Machine-learning estimates (not simulated directly):

Calculations on Ca₂Rh₇La₃ in R-3m with ML-r²SCAN yield an elastic constant (C44) of 25.7 GPa.
With ML-r²SCAN, we obtain for Nd2GaO3N in I4mm an elastic constant (C44) of 108.3 GPa.